Estimates, from a fitted model

Table. ML-estimated work function [eV].
Cs3P 1.65
As2 Fe2 I1 4.51
erbium silver sulfide (ErAg3S3) 4.94
Tl2Se0.7Te0.3 4.24
NaCu intermetallic 2.68
Cs2I6Se 5.05
YAu5 intermetallic 4.61
cesium potassium copper chloride (Cs1.4K0.6CuCl4) 5.22